{"compound": "Be3N2", "space_group": "P63/mmc", "system": "Si on N's site", "method": "an ML model of the study of a defect (r2SCAN+rVV10, against HSE06's band edges)", "remark": "further charges may be stable", "defect's formation energy in mid-gap, under the growth that favours it [eV]": 6.67}
{"compound": "BeSnAsP", "space_group": "Cc, no. 9", "system": "indium dopant on a beryllium site (InBe)", "method": "an ML model of the study of a defect (r2SCAN, against HSE06's band edges)", "remark": "further charges may be stable", "defect's formation energy in mid-gap, under the growth that favours it [eV]": 0.55}
{"compound": "SnGe7P16", "space_group": "P2/m, no. 10", "system": "arsenic dopant on a phosphorus site (AsP), in the growth that favours it most", "method": "ML-r2SCAN with HSE06 band edges", "remark": "further charges may be stable", "formation energy with Fermi level in mid gap [eV]": -0.07}
{"compound": "LiMg2AgAs2", "space_group": "I-42d, no. 122", "system": "interstitial hydrogen (H_i)", "method": "an ML model of the study of a defect (r2SCAN+rVV10, against HSE06's band edges)", "remark": "further charges may be stable", "defect's formation energy in mid-gap, under the growth that favours it [eV]": 1.84}
{"compound": "LiAlP2S6", "space_group": "C2/c", "system": "Al on Li's site, in the growth that favours it most", "method": "ML-r2SCAN+rVV10 with HSE06 band edges", "remark": "further charges may be stable", "formation energy with Fermi level in mid gap [eV]": 1.60}
{"compound": "Sc2Se2S", "space_group": "C2/m, no. 12", "system": "interstitial hydrogen (H_i)", "method": "an ML model of the study of a defect (r2SCAN, against HSE06's band edges)", "remark": "further charges may be stable", "defect's formation energy in mid-gap, under the growth that favours it [eV]": 1.16}
{"compound": "CdZnS2", "space_group": "Pna21, no. 33", "system": "lithium dopant on a zinc site (LiZn), in the growth that favours it most", "method": "ML-r2SCAN with HSE06 band edges", "remark": "further charges may be stable", "formation energy with Fermi level in mid gap [eV]": 0.16}
{"compound": "WO3", "space_group": "P21/c, no. 14", "system": "interstitial hydrogen (H_i), in the growth that favours it most", "method": "ML-r2SCAN with HSE06 band edges", "remark": "further charges may be stable", "formation energy with Fermi level in mid gap [eV]": -1.00}